Estimated by a model fitted to DFT

estimated r²SCAN+rVV10 gives a tetragonal Sn(101)/tetragonal FePt(100) junction a work of separation of 3.38 J/m².
estimated r²SCAN+rVV10 predicts that Immm Nb3B4(001) on I41/amd GdVO4(110) (remark: this method failed a lab check: work of separation) has a work of separation of 2.07 J/m².
estimated r²SCAN+rVV10 predicts that a cubic MgAu(110)/tetragonal Ta$_{2}$B(101) junction has a work of separation of 2.88 J/m².
estimated r²SCAN+rVV10 predicts that a L12 ScRh$_{3}$(110)/body-centered tetragonal In(110) junction has a work of separation of 3.32 J/m².
estimated r²SCAN+rVV10 predicts that Fdd2 Y3Ge5(010) on Pnnm CaBr2(010) (remark: this method failed a lab check: work of separation) has a work of separation of 0.64 J/m².
estimated r²SCAN+rVV10 gives Pm-3m NdZn(110) on I4/mcm V5Si3(101) a work of separation of 2.98 J/m².
estimated r²SCAN+rVV10 predicts that CuZn(110) bonded to Ga-ended Ti$_{2}$GaC(0001) (211 MAX type) (remark: this method has passed no lab check, and failed one on pairs that react) has a work of separation of 2.62 J/m².
estimated r²SCAN+rVV10 predicts that a cubic ZnSe$_{2}$(110)/cubic ZrO$_{2}$(110) junction has a work of separation of 0.79 J/m².